Properties predicted by machine learning for real and hypothetical materials

Q: What does ML-r²SCAN+rVV10 give for (NF3)(CF4) in Pc?
A: The F_vib(600 K) is -69 meV atom⁻¹.

Task: estimate the ML-r2SCAN result for EuRu2Si2 in I4/mmm.
Answer: F_vib(600 K) -117 meV atom⁻¹

Q: What does ML-r2SCAN give for Li4Y3ThS8 in R-3m?
A: The F_vib(600 K) is -135 meV atom⁻¹.

Task: estimate the ML-r²SCAN+rVV10 result for In4Te5Se in C2/m.
Answer: F_vib(600 K) -245 meV atom⁻¹

Q: What does ML-r2SCAN give for RbY2CuS4 in Cmcm?
A: The F_vib(600 K) is -150 meV atom⁻¹.

Q: What does ML-r²SCAN+rVV10 give for LiV2Cu4AgS8 in Cc?
A: The F_vib(600 K) is -125 meV atom⁻¹.

Q: What does ML-r2SCAN give for YTa3N6 in Pmmn?
A: The F_vib(600 K) is -42 meV atom⁻¹.

Q: What does ML-r2SCAN give for La4Ga2Se9 in P21/c?
A: The F_vib(600 K) is -199 meV atom⁻¹.

Q: What does ML-r2SCAN give for AuAlCr4S8 in F-43m?
A: The F_vib(600 K) is -96 meV atom⁻¹.

Task: estimate the ML-r2SCAN result for TaHg3 in I4/mmm.
Answer: F_vib(600 K) -267 meV atom⁻¹

Task: estimate the ML-r²SCAN+rVV10 result for Sc9BiSe13S2 in R-3m.
Answer: F_vib(600 K) -161 meV atom⁻¹

Q: What does ML-r²SCAN+rVV10 give for Ag2CdSnO4 in Pm?
A: The F_vib(600 K) is -113 meV atom⁻¹.

Task: estimate the ML-r2SCAN result for Ti2TaMo2 in I4/mmm.
Answer: F_vib(600 K) -142 meV atom⁻¹

Task: estimate the ML-r²SCAN+rVV10 result for Sr2SiSe2S2 in P21/m.
Answer: F_vib(600 K) -160 meV atom⁻¹

Task: estimate the ML-r²SCAN+rVV10 result for Ca2MgSi2Bi2O4 in P3.
Answer: F_vib(600 K) -93 meV atom⁻¹

Task: estimate the ML-r²SCAN+rVV10 result for PBiIn3 in P21/c.
Answer: F_vib(600 K) -231 meV atom⁻¹

Task: estimate the ML-r²SCAN+rVV10 result for Sr2MgZrS5 in Cmc21.
Answer: F_vib(600 K) -138 meV atom⁻¹

Task: estimate the ML-r2SCAN result for Lu2ZrN2 in I-4m2.
Answer: F_vib(600 K) -99 meV atom⁻¹

Task: estimate the ML-r²SCAN+U result for FeAl4B2O10 in P21/c.
Answer: F_vib(600 K) 36 meV atom⁻¹

Q: What does ML-r2SCAN give for CsY3WO8 in P3m1?
A: The F_vib(600 K) is -69 meV atom⁻¹.

Q: What does ML-r2SCAN give for Lu2SrS4 in C2/m?
A: The F_vib(600 K) is -151 meV atom⁻¹.

Task: estimate the ML-r2SCAN result for LaOS in Cmce.
Answer: F_vib(600 K) -109 meV atom⁻¹

Q: What does ML-r2SCAN give for YbPdSbO6 in P312?
A: The F_vib(600 K) is -37 meV atom⁻¹.

Q: What does ML-r2SCAN give for CeMo6S8 in R-3?
A: The F_vib(600 K) is -101 meV atom⁻¹.

Q: What does ML-r2SCAN give for Sc2CuB8O16 in P21/c?
A: The F_vib(600 K) is 44 meV atom⁻¹.

Q: What does ML-r2SCAN give for TaRh3 in Pmmn?
A: The F_vib(600 K) is -153 meV atom⁻¹.

Q: What does ML-r²SCAN+U give for Ca2NiMnSi4O12 in C2?
A: The F_vib(600 K) is -7 meV atom⁻¹.

Task: estimate the ML-r2SCAN result for Ca3MgSi2O8 in Pmc21.
Answer: F_vib(600 K) -23 meV atom⁻¹

Q: What does ML-r2SCAN give for RbLi3S2 in C2/m?
A: The F_vib(600 K) is -108 meV atom⁻¹.

Q: What does ML-r²SCAN+rVV10 give for LaTaSe4 in C2/m?
A: The F_vib(600 K) is -201 meV atom⁻¹.

Task: estimate the ML-r2SCAN result for Ti2SiPd3Au6 in P2/m.
Answer: F_vib(600 K) -203 meV atom⁻¹

Task: estimate the ML-r2SCAN result for IrPt7 in Fm-3m.
Answer: F_vib(600 K) -208 meV atom⁻¹